| Formula | Theory | Remark | CBO (Ge0.7Al0.3O1.85 minus AlGaAs2) [eV] |
|---|---|---|---|
| AlGaAs2 covered by a-Ge0.7Al0.3O1.85 | ML-r2SCAN with hybrid band edges | a learned potential made the glass; this method failed a lab check | 0.37 |